Estimates from a network trained on simulations

Within ML-r²SCAN+U, rhombohedral LiZn3FeO6 (R-3c) is found to have a hole mass of 2.50 m_e.